Learned estimates of DFT results for real and hypothetical materials

ML-DFT (r2SCAN) predicts that the NbB/ZnS(001) contact has an interface energy of 1.29 J m⁻².
ML-DFT (r2SCAN) gives the YPt$_2$/AlGaAs$_2$(001) contact an interface energy of 0.37 J m⁻².
ML-DFT (r2SCAN) predicts that the TaNi$_2$/6H-SiC(0001) contact has an interface energy of 1.63 J m⁻².
ML-DFT (r2SCAN) gives the Y/c-BN(001) contact an interface energy of 0.93 J m⁻².